Machine-learning estimates, not calculations

At the ML-estimated HSE06 level, La occupying one Hf site directly beside one Se atom in place of a host O atom in HfO2 (space group Pca21) shows a binding energy (positive if they attract) (La_Hf(-1) + Se_O(0) → La_Hf–Se_O(-1)) of 0.26 eV.
According to estimated HSE06, a nearest-neighbor pair of La replacing an In atom and Ga in place of one In atom in bixbyite In2O3 (space group Ia-3) has a defect-pair binding energy for Ga_In(0) + La_In(0) → Ga_In–La_In(0) of 0.16 eV.